A fitted model's guesses:

Hf(0001) deposited on ZnTiO$_{3}$(0001) by ML-r2SCAN+rVV10 with HSE06 band edges -> electron injection barrier 0.72 eV
LiCd$_{2}$InTe$_{4}$ (I$\bar{4}$2m, No. 121) by ML-DFT-r2SCAN -> ε$_{∞}$ (r2SCAN) 6.90
Ge2TeSe (R3m), Fe on Se's site by ML-r2SCAN+rVV10 with HSE06 band edges (remark: further charges may be stable) -> (0/1-) level relative to the valence band maximum 0.04 eV
NbSi$_{3}$P$_{3}$OF$_{6}$ (R3m, No. 160) by ML-DFT-r2SCAN -> lattice contribution to the thermal conductivity at room temperature (directional average, single isotope per element, r2SCAN + BTE) 5.6 W m⁻¹ K⁻¹
Mo3Sb on amorphous SiO2 by ML-DFT-r2SCAN (remark: a learned potential made the glass; this method failed a lab check) -> effective metal work function 4.29 eV
SrLu$_{7}$In$_{9}$O$_{25}$ (I4/mmm, No. 139), (112) face by ML-DFT-r2SCAN -> ionization energy 5.50 eV
BeGeP$_{2}$ (I$\bar{4}$2d, No. 122), Al replacing Ge (Al$_{Ge}$) by ML-r2SCAN with HSE06 band edges (remark: further charges may be stable) -> (0/1-) level relative to the valence band maximum 0.05 eV
Ge/ZnSSe (Se content 62.5%) heterostructure on ZnS$_{0.9375}$Te$_{0.0625}$(110) by ML-HSE06+SOC (remark: this method failed a lab check) -> valence band discontinuity ΔE$_{v}$ (positive if higher in the first layer) 1.88 eV
BaSr2CaSi2O8 (P-3m1), Li on Ca's site by ML-r2SCAN with HSE06 band edges (remark: further charges may be stable) -> (1+/0) level relative to the valence band maximum 0.53 eV
CsCaZrF7 (Cmcm) by ML-DFT-r2SCAN -> effective mass (holes) 16.0 mₑ
film of cubic SiGe(110) on zinc-blende ZnTe(110) by ML-r2SCAN+rVV10 with HSE06 band edges -> valence band discontinuity ΔE$_{v}$ (positive if higher in the film) 0.85 eV
Cu2HgGeSeS3 (Pmn21) by ML-r2SCAN, quasi-harmonic to first order -> average linear CTE at room temperature (r2SCAN) 10.5 10⁻⁶/K
Si$_{73}$Ga$_{19}$Te$_{8}$ glass by ML-r2SCAN with HSE06's shift (remark: a learned potential made the glass; this method failed a lab check) -> predicted optical band gap E$_{g}$ from the Tauc plot 1.08 eV
C$_{7}$H$_{8}$CuIN$_{2}$O$_{2}$ (P$\bar{1}$, No. 2) by ML-r2SCAN+rVV10 -> incompressibility 15.7 GPa
CaMgPt$_{3}$O$_{8}$ (R$\bar{3}$m, No. 166) by ML-r2SCAN+U (remark: without LO-TO splitting) -> highest phonon wavenumber at q = 0 (without LO–TO splitting) 611 cm^-1
Tl$_{3}$Ba$_{10}$Cu$_{2}$Nb$_{15}$O$_{50}$ (Pm, No. 6) by ML-DFT-r2SCAN -> E$_{f}$ -2.88 eV/atom